{"compound": "Hf3Ni4Ru2Sn3", "space_group": "I4/mmm", "method": "ML-r2SCAN", "saturation magnetisation μ_0M_s [T]": 0.036}
{"compound": "La8RhNiIr2", "space_group": "Cmmm", "method": "ML-r2SCAN", "total DOS at the Fermi energy [per eV per atom]": 0.79}
{"compound": "Mg3PtAu2Re3", "space_group": "P-62m", "method": "ML-r2SCAN", "mean sound velocity vm [km s⁻¹]": 2.46}
{"compound": "TiScB2", "space_group": "Amm2", "method": "ML-r2SCAN", "stiffness matrix element C44 [GPa]": 158.0}
{"compound": "ZnAs2O4", "space_group": "P-1", "method": "ML-r²SCAN+SOC", "valence-band linear Rashba/Dresselhaus spin-splitting coefficient [eV Å]": 0.0000}
{"compound": "RbCuCl2F", "space_group": "I4/mcm", "method": "ML-r²SCAN+SOC", "CB spin-splitting coefficient α [eV Å]": 0.0000}
{"compound": "CuSrVO4", "space_group": "Cmcm", "method": "ML-r2SCAN", "polaron binding energy for holes [meV]": 164}
{"compound": "Cu5Ta6Ge", "space_group": "Cmmm", "method": "ML-r2SCAN", "visible light transmittance of a 10 nm film [%]": 25.3}
{"compound": "TaAg2O4", "space_group": "I4_1/a", "method": "ML-r2SCAN", "phonon band centre [cm⁻¹]": 290}
{"compound": "orthorhombic SnS(100) grown on tetragonal BaSrTi2O6(100) [perovskite (110)]", "method": "ML-r²SCAN+rVV10 with HSE06 band edges", "electron barrier from BaSrTi2O6 into SnS [eV]": 0.55}
{"compound": "RuCu2Al2", "space_group": "I-43d", "method": "ML-r2SCAN", "reflectivity at the dip [%]": 43.3}
{"compound": "CsLaHgTe3", "space_group": "Cmcm", "method": "ML-r²SCAN+rVV10 and r²SCAN", "effective longitudinal optical phonon frequency [meV]": 14.6}
{"compound": "CdHgTeSe", "space_group": "P-62c", "method": "ML-r²SCAN+rVV10 and r²SCAN", "largest longitudinal piezoelectric voltage constant [mV m/N]": 42}
{"compound": "Si3Pd8Au4", "space_group": "P-62m", "method": "ML-r2SCAN", "total DOS at the Fermi energy calculated with SOC [per eV per atom]": 0.307}
{"compound": "LaPdFeAs2", "space_group": "I-4m2", "method": "ML-r2SCAN", "ε″ (interband, 0.5 eV)": 42.7}
{"compound": "ZrTi6Mo2", "space_group": "P-3m1", "method": "ML-r2SCAN", "D_calc [g/cm3]": 6.09}
{"compound": "Mn4Fe3", "space_group": "P6/mmm", "method": "ML-r2SCAN", "magnitude of the spin polarisation P at the Fermi energy [%]": 10.1}
{"compound": "Ba2AgCuNi2F14", "space_group": "C2/c", "method": "ML-r²SCAN+U", "largest spin magnetic moment in an atom-centered sphere [μ_B]": 1.63}
{"compound": "MnScS3", "space_group": "R-3", "method": "ML-r2SCAN", "saturation magnetisation μ_0M_s [T]": 0.467}
{"compound": "Ca3MnB3", "space_group": "P6_3/m", "method": "ML-r2SCAN", "magnetization M [μ_B/atom]": 0.001}
{"compound": "NbV2Sb", "space_group": "Ama2", "method": "ML-r2SCAN", "Poisson's ratio": 0.292}
{"compound": "MnF4", "space_group": "P2_1/c", "method": "ML-r²SCAN+U+rVV10", "magnon energy bandwidth [meV]": 3.0}
{"compound": "CdSe", "space_group": "F-43m", "method": "ML-r²SCAN shifted to the HSE06 gap", "direct absorption edge (α = 10 μm⁻¹) [eV]": 2.96}
{"compound": "CsSr3BiSbSe", "space_group": "R3", "method": "ML-r²SCAN shifted to the HSE06 gap+SOC", "static index of refraction (electronic only)": 2.65}
{"compound": "TiVO4", "space_group": "C2/m", "system": "(110)-oriented surface, from the bulk band edges", "method": "ML-HSE06", "conduction band minimum below the vacuum level [eV]": 4.32}
{"compound": "AlSnP3", "space_group": "Pnma", "method": "ML-r2SCAN", "electron polaron binding energy Ep [meV]": 9}
{"compound": "PdIrCu", "space_group": "Cmcm", "method": "ML-r2SCAN", "lowest plasma frequency ωp [eV]": 3.58}
{"compound": "SrBi2O4", "space_group": "R-3m", "method": "ML-r²SCAN+U", "D_calc [g/cm3]": 6.92}
{"compound": "Ag2GaBO4", "space_group": "P2_1", "method": "ML-r2SCAN", "estimated Eg (direct) [eV]": 1.14}
{"compound": "CdCuOSe", "space_group": "Pmc21", "method": "ML-r2SCAN", "spin polarization P at the Fermi energy [%]": -32}
{"compound": "K2Au5Sn2", "space_group": "C2/m", "method": "ML-r2SCAN", "volume-specific absorption cross-section σ_abs/V of a small sphere in H₂O (400–700 nm) [μm²/μm³]": 19.7}
{"compound": "NiSi2O5", "space_group": "Pnma", "method": "ML-r2SCAN", "Δn": 0.052}